Calculated results with some random noise added

Within approximate HSE06, a F_i-N_O pair in monoclinic HfO2 (remark: N_O–F_i(+2) can rearrange into a lower defect; the host may rearrange around N_O–F_i(+2); N_O–F_i(0) can rearrange into a lower defect; N_O–F_i can rearrange into a lower defect) is found to have a transition level below conduction band (+2/0) of 3.68 eV.
Within approximate r2SCAN, H migration by the interstitial mechanism in LaAlO3 [R-3c] (rhombohedral, charge +1) is found to have a migration barrier (in all three dimensions) of 0.66 eV.
A C_Si-C_N pair in beta-N4Si3 was studied in approximate HSE06, where its binding energy (positive if they attract) (C_N(+1) + C_Si(+1) → C_N–C_Si(+2)) equals 0.79 eV.
N_O in GaInO4Zn [P2/m] (long-range-ordered alloy) was studied in approximate HSE06, where its transition level above valence band (0/-1) equals 1.82 eV.
A Mg_Ti-Mg_Ti pair in anatase O2Ti was studied in approximate HSE06 (remark: the host may rearrange around Mg_Ti–Mg_Ti(-1)), where its transition level above valence band (-1/-4) equals 1.49 eV.
B on Be's site next to F on O's site in wurtzite BeO [P63mc] was studied in approximate HSE06 (remark: B_Be–F_O can rearrange into a lower defect), where its binding energy (positive if they attract) (B_Be(0) + F_O(+1) → B_Be–F_O(+1)) equals 1.46 eV.
A Cu_i-S_O pair in quartz (O2Si) [P3221] was studied in approximate HSE06 (remark: S_O–Cu_i(+2) is lower with its parts further apart; S_O(+2) may not be converged; the host may rearrange around S_O(+2)), where its binding energy (positive if they attract) (Fermi level at the valence band's top) equals -1.14 eV.
A Sn_Si-S_Si pair in Si was studied in approximate HSE06, where its binding energy (positive if they attract) (Fermi level at the conduction band's bottom) equals 0.18 eV.
Within approximate HSE06, a Li_i-S_O pair in OZn is found to have a binding energy (positive if they attract) (Fermi level at mid-gap) of -0.2 eV.
P on Si's site next to a vacancy of O in ZrSiO4 [I41/amd] was studied in approximate HSE06, where its binding energy (positive if they attract) (P_Si(-1) + v_O(-2) → P_Si–v_O(-3)) equals 1.96 eV.
Li on Ga's site next to Zr on Ga's site in beta-Ga2O3 [C2/m] was studied in approximate HSE06, where its binding energy (positive if they attract) (Li_Ga(-1) + Zr_Ga(+1) → Li_Ga–Zr_Ga(0)) equals 0.67 eV.
Mg_Al in θ-Al2O3 [C2/m] was studied in approximate HSE06, where its transition level above valence band (+1/0) equals 0.03 eV.
Within approximate HSE06, an Y_Ge-Hf_Ge pair in hexagonal GeO2 (remark: Hf_Ge–Y_Ge(0) is lower with its parts further apart; Hf_Ge–Y_Ge(-1) is lower with its parts further apart) is found to have a transition level below conduction band (0/-1) of 3.66 eV.
Within approximate HSE06, Be on Al's site next to O on As's site in zinc-blende AlAs [F-43m] is found to have a binding energy (positive if they attract) (Fermi level at the valence band's top) of 1.01 eV.
An Al_Si-Al_Si pair in 3C-CSi [F-43m] was studied in approximate HSE06, where its transition level above valence band (-1/-2) equals 1.08 eV.
N vacancy in BN [F-43m] was studied in approximate HSE06 (remark: v_N can rearrange into a lower defect), where its transition level above valence band (0/-1) equals 4.17 eV.